A fitted model's guesses for materials that may not exist (not simulated directly).

## Mg2Si (Fm-3m, cubic), (110) face, from the bulk band edges
ML-r²SCAN results
E_vac − E_VBM: 3.93 eV